Rough figures, taken from calculations and perturbed at random.

Checked the approximate PBE0 transition level above valence band (+1/0) for an oxygen–oxygen defect pair (O_i–O_i) in baddeleyite-type hafnium dioxide (remark: O_i–O_i(0) is lower with its parts further apart) and got about 1.23 eV.
Approximate r2SCAN with HSE06 band edges electron barrier for a TaPd3 contact to diamond(110) (remark: this method failed its lab check): about 4.45 eV.
For Zn0.875Mg0.125S/GaAs0.1875P0.8125 on Zn0.875Mg0.125S(110), the approximate HSE06+SOC hole barrier from the first layer into the second is about -1.2 eV.
What does approximate r2SCAN+rVV10 with HSE06 band edges give for the electron barrier from the lower sheet into the upper of a BiOCl/WSe2 van der Waals heterostructure? -1.43 eV.
